{"compound": "trigonal Ti2MnGaO5", "space_group": "P-3", "method": "ML-HSE06", "mean electron mass [electron masses]": 1.7}
{"compound": "tetragonal Cs2AmO4", "space_group": "I4/mmm", "method": "ML-r²SCAN", "mean electron mass [electron masses]": 4}
{"compound": "monoclinic Ca8ZnCd3P8", "space_group": "Cm", "method": "ML-r²SCAN", "mean electron mass [electron masses]": 0.5}
{"compound": "trigonal ZnPbMoO6", "space_group": "P321", "method": "ML-r²SCAN", "mean electron mass [electron masses]": 0.7}
{"compound": "monoclinic CaDyVAgMo2O11", "space_group": "C2/m", "method": "ML-r²SCAN", "mean electron mass [electron masses]": 5}
{"compound": "tetragonal KMgH3 (potassium magnesium hydride)", "space_group": "P4/mbm", "method": "ML-r²SCAN", "mean electron mass [electron masses]": 0.4}
{"compound": "monoclinic Cs2NaMo3F12", "space_group": "P21", "method": "ML-r²SCAN+U", "mean electron mass [electron masses]": 1.3}
{"compound": "cubic Na2CrO4 (sodium chromate)", "space_group": "Fd-3m", "method": "ML-r²SCAN", "mean electron mass [electron masses]": 7}